formula	space group	method	clamped-ion dielectric permittivity ε(∞)
Cl₆Fe₂Ni	I-42d	ML-r2SCAN+U+rVV10 and HSE06	3.20